Neural-network predictions for real and hypothetical materials (not first-principles results):

According to ML-DFT-r2SCAN, N5 Ta5 Ti1 (C2/m) has a bare plasma frequency ω<sub>pl</sub> of 4.4 eV.

According to ML-DFT-r2SCAN, perovskite HoGaO<sub>3</sub> (at 300 K) has a lattice contribution to thermal conductivity in the isotopically pure limit of 7 W/mK.

According to ML-r²SCAN+rVV10, amorphous (Y<sub>2</sub>O<sub>3</sub>)<sub>0.282</sub>(SiO<sub>2</sub>)<sub>0.526</sub>(GeO<sub>2</sub>)<sub>0.192</sub> (remark: a learned potential made the glass) has a mass density (ρ) of 4.0 g/cc.

According to ML-HSE06 + spin-orbit coupling, Si0.28125Sn0.71875/Si0.1875Ge0.75Sn0.0625 on Si0.8125Ge0.1875(001) (remark: this method failed a lab check) has a conduction band offset of the second layer with respect to the first layer of 0.2 eV.

At the ML-r²SCAN with HSE06 band edges level, V on Li's site in LiInMo3O8 (P3m1) (in the growth that favours it most) (remark: further charges may be stable) shows a midgap formation energy of 0.7 eV.

At the ML-HSE06 + spin-orbit coupling level, an In<sub>0.625</sub>Al<sub>0.375</sub>As/GaAs<sub>0.25</sub>Sb<sub>0.75</sub> heterostructure, coherently strained to (001)-oriented GaAs<sub>0.25</sub>Sb<sub>0.75</sub> (remark: this method failed a lab check) shows a valence band offset of the first layer with respect to the second layer of -0.7 eV.

According to ML-r²SCAN+rVV10, Ac1 Al7 O41 Sc8 Ti7 U1 (Pbam) (remark: without LO-TO splitting) has a highest phonon wavenumber at q = 0 (without LO–TO splitting) of 861 cm⁻¹.

At the ML-r²SCAN+rVV10 with HSE06 band edges level, a Ni<sub>3</sub>Ge(111)/NaHF<sub>2</sub>(01-12) Schottky contact (remark: this method failed a lab check) shows an n-SBH of 3.6 eV.

According to ML-r²SCAN with HSE06's shift, amorphous Ge11Si2Te69Se18 (remark: a learned potential made the glass; this method failed a lab check) has an estimated optical band gap E<sub>g</sub> from the Tauc plot of 0.7 eV.

According to ML-r²SCAN with HSE06 band edges, a vacant O site in O12 Y4 Zr3 (P-1) (in the growth that favours it most) (remark: further charges may be stable) has a midgap formation energy of -1.2 eV.

According to ML-r²SCAN+rVV10, Ir(111)/Ti<sub>5</sub>Si<sub>3</sub>(10−10) (remark: this method failed a lab check) has an interfacial work of separation of 5.3 J/m².

At the ML model of a dielectric-dependent hybrid + spin-orbit coupling level, a β-Ga<sub>2</sub>O<sub>3</sub>/β-AlIn<sub>0.25</sub>Ga<sub>0.75</sub>O<sub>3</sub> heterostructure, coherently strained to (−201)-oriented β-Al<sub>0.25</sub>Ga<sub>1.75</sub>O<sub>3</sub> (remark: this method failed a lab check) shows a valence band offset of the first layer with respect to the second layer of 0.0 eV.